Learned estimates of DFT results for real and hypothetical materials

1. amorphous Te₀.₅₉Sb₀.₁₅Se₀.₁₅Ge₀.₁₁: ML-r²SCAN+D3 (remark: a learned potential made the glass) energy of formation 0.01 eV per atom
2. amorphous Se₀.₇₈Ge₀.₁₁Sb₀.₀₉Si₀.₀₂: ML-r²SCAN+D3 (remark: a learned potential made the glass) energy of formation -0.09 eV per atom
3. amorphous Te₀.₆₃As₀.₂₂Sb₀.₁₅: ML-r²SCAN+D3 (remark: a learned potential made the glass) energy of formation 0.07 eV per atom
4. amorphous silicon aluminum oxynitride (Al/(Si+Al) = 0.16, N/(N+O) = 0.1): ML-r²SCAN (remark: a learned potential made the glass) energy of formation -2.70 eV per atom
5. amorphous Si9As8S83: ML-r²SCAN+D3 (remark: a learned potential made the glass) energy of formation -0.14 eV per atom
6. amorphous As oxynitride with 37% N: ML-r²SCAN (remark: a learned potential made the glass) energy of formation -1.17 eV per atom
7. amorphous Se₀.₇₅As₀.₂₂Ge₀.₀₃: ML-r²SCAN+D3 (remark: a learned potential made the glass) energy of formation 0.00 eV per atom
8. amorphous Y37Si30Al21Ta12 oxide: ML-r²SCAN (remark: a learned potential made the glass) energy of formation -3.31 eV per atom
9. amorphous Se₀.₅₄Te₀.₂₁As₀.₁₃Ge₀.₁₂: ML-r²SCAN+D3 (remark: a learned potential made the glass) energy of formation -0.04 eV per atom
10. amorphous Ge₀.₄₈Te₀.₂₁S₀.₂₁Sb₀.₁: ML-r²SCAN+D3 (remark: a learned potential made the glass) energy of formation -0.02 eV per atom
11. amorphous S₀.₅₁Ge₀.₂₈Te₀.₁₃As₀.₀₈: ML-r²SCAN+D3 (remark: a learned potential made the glass) energy of formation -0.17 eV per atom
12. amorphous Sb₀.₇₉Se₀.₂₁: ML-r²SCAN+D3 (remark: a learned potential made the glass) energy of formation -0.03 eV per atom